Estimated by a model fitted to DFT

Crystal; System; Functional; Binding energy for E_F pinned at the valence band's top [eV]
bulk 2H-WS2; interstitial Cu atom next to one Fe atom in an interstitial position; estimated HSE06; -0.49